Estimated by a model fitted to DFT

estimated r2SCAN meta-GGA gives vacancy-assisted diffusion of substitutional fluorine on oxygen sites in α-quartz silica (#154) (triply positive) a migration barrier of 3.28 eV. ML-predicted r2SCAN meta-GGA gives interstitial arsenic diffusion in magnesium oxide (net charge +5) a migration barrier of 3.17 eV. ML-estimated r2SCAN meta-GGA predicts that interstitial vanadium diffusion in β-gallium oxide (#12) (net charge +5) has a migration barrier of 1.1 eV. ML-r2SCAN meta-GGA gives interstitial manganese diffusion in aluminum nitride (net charge 0) a migration barrier of 1.09 eV.